Machine-learning estimates, not calculations

## MnPt(101) [P4/mmm] covered by ThTe(110) [Pm-3m]
estimated r2SCAN+rVV10 results
work of separation per unit area: 2.46 J m⁻²

## Cs$_{2}$GeF$_{6}$(110) [Fm-3m] covered by InAs(100) [F-43m]
estimated r2SCAN+rVV10 results
work of separation per unit area: 0.3 J m⁻²

## InP(111)B [F-43m] covered by Co$_{2}$FeAl(111) [Fm-3m]
estimated r2SCAN+rVV10 results
remark: this method failed a lab check: work of separation
work of separation per unit area: 3.54 J m⁻²

## ScN(100) [Fm-3m] covered by W(100) [Im-3m]
estimated r2SCAN+rVV10 results
remark: this method failed a lab check: work of separation
work of separation per unit area: 5.06 J m⁻²